Estimated by a model fitted to DFT

TaN(10-11) (P-6m2)/Li3As(0001) (P6_3/mmc)
functional: ML-estimated r²SCAN+rVV10
remark: this method failed a lab check: work of separation
work of separation (WoS): 1.97 J/m²

I41/a SrZnF4(001) on R3c BiFeO3(11-20)
functional: ML-estimated r²SCAN+rVV10
work of separation (WoS): 0.94 J/m²

F-43m TiPtGe(110) on Pna21 ZnCl2(010)
functional: ML-estimated r²SCAN+rVV10
work of separation (WoS): 1.39 J/m²

Ti3Se4(10-10) (P6_3/m)/CdP2(100) (Pna2_1)
functional: ML-estimated r²SCAN+rVV10
remark: this method failed a lab check: work of separation
work of separation (WoS): 0.91 J/m²

P63/mmc AuSn(10-11) on Pnma SrCaSi(001)
functional: ML-estimated r²SCAN+rVV10
remark: this method failed a lab check: work of separation
work of separation (WoS): 1.8 J/m²

NiGe(001) (Pnma)/Sr(0001) (P6_3/mmc)
functional: ML-estimated r²SCAN+rVV10
work of separation (WoS): 2.01 J/m²

MoO2(101) (P4_2/mnm)/YScO3(110) (Pnma)
functional: ML-estimated r²SCAN+rVV10
remark: this method failed a lab check: work of separation
work of separation (WoS): 2.38 J/m²

BaF2(110) (Fm-3m)/SiC(110) (F-43m)
functional: ML-estimated r²SCAN+rVV10
work of separation (WoS): 1.32 J/m²

CaSe(100) (Fm-3m)/MgBe2N2(10-11) (P-3m1)
functional: ML-estimated r²SCAN+rVV10
work of separation (WoS): 0.42 J/m²

ZrC(100) (Fm-3m)/Ba2PbO4(001) (I4/mmm)
functional: ML-estimated r²SCAN+rVV10
remark: this method failed a lab check: work of separation
work of separation (WoS): 1.36 J/m²

NiS(11-20) (R3m)/MoSe2(0001) (P6_3/mmc)
functional: ML-estimated r²SCAN+rVV10
remark: this method failed a lab check: work of separation
work of separation (WoS): 0.39 J/m²

Pt(001)/layered boron nitride-type BN(0001) interface
functional: ML-estimated r²SCAN+rVV10
remark: this method failed its lab check
interfacial cleavage energy: 0.49 J/m²

BaF2(110) (Fm-3m)/BaNb2O6(010) (C222_1)
functional: ML-estimated r²SCAN+rVV10
work of separation (WoS): 0.52 J/m²

P63/mmc V2GaC(0001) on Fm-3m Ca(111)
functional: ML-estimated r²SCAN+rVV10
work of separation (WoS): 2.3 J/m²

DyH2(110) (Fm-3m)/HfO2(100) (Pca2_1)
functional: ML-estimated r²SCAN+rVV10
remark: this method failed a lab check: work of separation
work of separation (WoS): 1.55 J/m²

Fm-3m KI(110) on R32 Ga7Te10(01-12)
functional: ML-estimated r²SCAN+rVV10
work of separation (WoS): 0.33 J/m²

P42/mnm MgH2(101) on R-3m Sr3P2O8(0001)
functional: ML-estimated r²SCAN+rVV10
work of separation (WoS): 0.47 J/m²

HoHg(111) (Pm-3m)/BaZnO2(10-10) (P3_121)
functional: ML-estimated r²SCAN+rVV10
remark: this method failed a lab check: work of separation
work of separation (WoS): 2.88 J/m²

Cmcm YGe(001) on Pm-3n V3Sb(110)
functional: ML-estimated r²SCAN+rVV10
work of separation (WoS): 3.39 J/m²

YSi2(101) (I4_1/amd)/B13C2(01-12) (R-3m)
functional: ML-estimated r²SCAN+rVV10
work of separation (WoS): 3.11 J/m²

LaPb3(100) (Pm-3m)/CaO(100) (Fm-3m)
functional: ML-estimated r²SCAN+rVV10
remark: this method failed a lab check: work of separation
work of separation (WoS): 0.97 J/m²

P2/c MgWO4(110) on P4/nmm LaOF(100)
functional: ML-estimated r²SCAN+rVV10
work of separation (WoS): 0.86 J/m²

Na(100) (Im-3m)/CuI(10-10) (P6_3mc)
functional: ML-estimated r²SCAN+rVV10
remark: this method failed a lab check: work of separation
work of separation (WoS): 0.56 J/m²

VH2(111) (Fm-3m)/Mo3Ga(100) (Pm-3n)
functional: ML-estimated r²SCAN+rVV10
work of separation (WoS): 3.15 J/m²

Ce(111)/NaTaO3(001) interface
functional: ML-estimated r²SCAN+rVV10
remark: this method failed a lab check: a work of adhesion's change between two substrates
interfacial cleavage energy: 1.82 J/m²

RbNdO2(0001) (R-3m)/MgO2H2(0001) (P-3m1)
functional: ML-estimated r²SCAN+rVV10
work of separation (WoS): 0.2 J/m²

Fm-3m HgPo(100) on R-3m ScAlCO(01-12)
functional: ML-estimated r²SCAN+rVV10
remark: this method failed a lab check: work of separation
work of separation (WoS): 1.02 J/m²

Pd5B2(100) (C2/c)/Ba3P2O8(0001) (R-3m)
functional: ML-estimated r²SCAN+rVV10
remark: this method failed a lab check: work of separation
work of separation (WoS): 1.12 J/m²

LaCu2(0001) (P6/mmm)/Au2O3(110) (Fdd2)
functional: ML-estimated r²SCAN+rVV10
remark: this method failed a lab check: work of separation
work of separation (WoS): 6.46 J/m²

TbMg(100) (Pm-3m)/Hf3Ge(100) (P4_2/n)
functional: ML-estimated r²SCAN+rVV10
work of separation (WoS): 2.96 J/m²

Fm-3m Rh(111) on Fm-3m HoTe(100)
functional: ML-estimated r²SCAN+rVV10
work of separation (WoS): 2.84 J/m²

CrB(021) (Cmcm)/NbN(10-10) (P-6m2)
functional: ML-estimated r²SCAN+rVV10
work of separation (WoS): 4.51 J/m²